Machine-learning estimates, not calculations

{"compound": "cubic FeCo(110) on top of fcc Al(100)", "method": "estimated r2SCAN+rVV10", "separation work [J/m^2]": 4.07}
{"compound": "orthorhombic BaAg2(011) on top of cubic Ar(110)", "method": "estimated r2SCAN+rVV10", "remark": "this method failed a lab check: work of separation", "separation work [J/m^2]": 0.15}
{"compound": "hexagonal Ti2AlC(0001) on top of cubic HoTl(111)", "method": "estimated r2SCAN+rVV10", "separation work [J/m^2]": 2.93}
{"compound": "Pm-3m CuAu3(110) on I4/m Ti5Se4(100)", "method": "estimated r2SCAN+rVV10", "separation work [J/m^2]": 1.57}